Surrogate-model predictions

ML-predicted r2SCAN+rVV10 predicts that the MgCu2-type YNi2 (111)/rhombohedral Ni3Se2 (10-11) interface has a work of separation of 2.51 J/m².

ML-predicted r2SCAN+rVV10 gives Pm-3m BaSnO3(100) on R-3 NaBiO3(0001) a work of separation of 0.73 J/m².

ML-predicted r2SCAN+rVV10 predicts that Pm-3m FeNi3(110) on Pcca BiGaO3(100) (remark: this method failed a lab check: work of separation) has a work of separation of 1.7 J/m².

ML-predicted r2SCAN+rVV10 predicts that the Nb (110)/Ta-terminated aluminium diboride-type TaB2 (0001) interface (remark: this method has passed no lab check, and failed one on pairs that react) has a work of separation of 5.4 J/m².

ML-predicted r2SCAN+rVV10 predicts that the rhombohedral Bi (0001)/hexagonal TiB2 (0001) interface has a work of separation of 2.2 J/m².

ML-predicted r2SCAN+rVV10 predicts that Pbam Ru5Si3(100) on Fm-3m Ir(100) has a work of separation of 5.42 J/m².

ML-predicted r2SCAN+rVV10 predicts that the Cd (0001)/ZrO2-terminated cubic perovskite-type BaZrO3 (001) interface (remark: this method failed a lab check: a work of adhesion's change between two substrates) has a work of separation of 0.66 J/m².

ML-predicted r2SCAN+rVV10 predicts that the body-centered cubic Na (111)/cubic LuRh2 (111) interface has a work of separation of 1.7 J/m².

ML-predicted r2SCAN+rVV10 gives the tetragonal MoO2 (100)/Cu3Au-type VIr3 (100) interface a work of separation of 3.76 J/m².

ML-predicted r2SCAN+rVV10 gives P63/mmc NbSe2(0001) on I41/amd YSi2(001) a work of separation of 0.64 J/m².

ML-predicted r2SCAN+rVV10 gives the tetragonal InGaAs2 (001) [zincblende (100)]/monoclinic Al2O3 (100) interface a work of separation of 0.48 J/m².

ML-predicted r2SCAN+rVV10 predicts that Sr(001) on Nb-ended NbB2(0001) (aluminium diboride structure) (remark: this method has passed no lab check, and failed one on pairs that react) has a work of separation of 1.72 J/m².

ML-predicted r2SCAN+rVV10 gives the tetragonal CuAu (101)/bct In (001) interface a work of separation of 1.84 J/m².

ML-predicted r2SCAN+rVV10 predicts that the rhombohedral CaCN2 (11-20)/rhombohedral RbSmO2 (0001) interface has a work of separation of 0.2 J/m².

ML-predicted r2SCAN+rVV10 gives the monoclinic Ir4Si5 (001)/cubic SnF3 (100) interface (remark: this method failed a lab check: work of separation) a work of separation of 0.93 J/m².

ML-predicted r2SCAN+rVV10 gives the Pt (111)/V-terminated 211 MAX-type V2AlC (0001) interface (remark: this method has passed no lab check, and failed one on pairs that react) a work of separation of 6.27 J/m².

ML-predicted r2SCAN+rVV10 gives the rhombohedral ZnPdF6 (01-12)/orthorhombic MgTi2O5 (001) interface a work of separation of 1.09 J/m².

ML-predicted r2SCAN+rVV10 predicts that Pm-3n W(111) on Fd-3m PrMg2(111) has a work of separation of 3.52 J/m².

ML-predicted r2SCAN+rVV10 predicts that Fm-3m Al(100) on I41/amd ScPO4(110) (remark: this method failed a lab check: work of separation) has a work of separation of 0.55 J/m².

ML-predicted r2SCAN+rVV10 gives the orthorhombic ScSi (001)/L12 ThRh3 (100) interface a work of separation of 4.93 J/m².

ML-predicted r2SCAN+rVV10 gives the γ-Ni (100)/hexagonal CaAgP (10-10) interface (remark: this method failed a lab check: work of separation) a work of separation of 3.05 J/m².

ML-predicted r2SCAN+rVV10 predicts that the tetragonal BaO2 (110)/hexagonal BN (0001) interface has a work of separation of 0.42 J/m².

ML-predicted r2SCAN+rVV10 predicts that the cubic MgPd (110)/orthorhombic NiGe (001) interface has a work of separation of 2.3 J/m².

ML-predicted r2SCAN+rVV10 gives the cubic LaTe (100)/tetragonal K2MgH4 (001) interface (remark: this method failed a lab check: work of separation) a work of separation of 0.35 J/m².